Surrogate-model predictions

[ML-r²SCAN+rVV10] MgB2(10-10) (P6/mmm)/Sr2NBr(10-14) (R-3m) junction (remark: this method failed a lab check: work of separation): work of separation W_sep = 2.21 J/m²
[ML-r²SCAN+rVV10] LiGa(111) (Fd-3m)/ThTe(110) (Pm-3m) junction: work of separation W_sep = 1.17 J/m²
[ML-r²SCAN+rVV10] YZn(100) (Pm-3m)/BeAl2O4(100) (Pnma) junction (remark: this method failed a lab check: work of separation): work of separation W_sep = 2.23 J/m²
[ML-r²SCAN+rVV10] TiAl3(001) (I4/mmm)/TbZn(110) (Pm-3m) junction: work of separation W_sep = 2.72 J/m²
[ML-r²SCAN+rVV10] Pnma CoB(001) on Cmc21 MoP2(010): work of separation W_sep = 3.67 J/m²
[ML-r²SCAN+rVV10] Na(110)/BN(0001) (layered boron nitride structure) interface (remark: this method failed its lab check): work of separation W_sep = 0.19 J/m²
[ML-r²SCAN+rVV10] MoO2(101) (P42/mnm)/Zr(0001) (P63/mmc) junction: work of separation W_sep = 4.42 J/m²
[ML-r²SCAN+rVV10] CuAl(10-1) (C2/m)/BaTiO3(100) (P4mm) junction (remark: this method failed a lab check: work of separation): work of separation W_sep = 1.85 J/m²